1. β-In0.25Ga1.75O3/β-AlIn0.5Ga0.5O3 on β-Al0.5In0.25Ga1.25O3(−201): an ML model of a dielectric-dependent hybrid + spin-orbit coupling (remark: this method failed a lab check) electron barrier from the first layer into the second 0.36 eV
2. monolayer Bi₂Se₃ on a ZrC (100) electrode: ML-r²SCAN+rVV10 with HSE06 band edges (remark: this method failed a lab check) electron barrier -0.85 eV